ML estimates for materials that may not exist (not first-principles results).

monolayer MoSSe (S side down) on Ca2N
functional: ML-r2SCAN+rVV10
unrelaxed work of separation: 1.81 J/m²

V2InRhO8 (P-4n2, No. 118)
functional: ML-r2SCAN
electronic permittivity by r2SCAN: 7.26